Surrogate-model predictions

| Formula | System | Functional | Binding energy (positive if they attract) (Fermi level at the valence band's top) [eV] |
|---|---|---|---|
| MgO (magnesium oxide) | defect pair of an O interstitial and a B-for-Mg substitution | surrogate HSE | 1.24 |